Mg₇SbV₈O₁₆ in P1̄ | ML-hybrid DFT (HSE06) | magnetisation: 0.00 T
Hf₂GeMo₃O₁₂ in P2₁/c | ML-r2SCAN+U | magnetisation: 0.00 T
YNiSn₄ in P2₁/m | ML-DFT (r2SCAN) | magnetisation: 0.02 T
coffinite (USiO₄) | ML-DFT (r2SCAN) | magnetisation: 0.01 T
CsBaUCl₆ in P6₃/m | ML-r2SCAN+U | magnetisation: 0.12 T
NpB₂N in Pmma | ML-DFT (r2SCAN) | magnetisation: 0.00 T
Nb₂NiPd₉Pt₁₂ in Immm | ML-DFT (r2SCAN) | magnetisation: 0.07 T
Ni₂Sb₂S₅ in P2₁/m | ML-r2SCAN+rVV10 | magnetisation: 0.00 T
Ti6Co5Cu in Immm | ML-DFT (r2SCAN) | magnetisation: 0.31 T
Mn₇Ge₃Se₁₃ in Cc | ML-DFT (r2SCAN) | magnetisation: 0.00 T
CuMn₂O₆ in P3̄1m | ML-r2SCAN+U | magnetisation: 0.47 T
Cu2HgSnTe2Se2 in Fmm2 | ML-r2SCAN+rVV10 | magnetisation: 0.00 T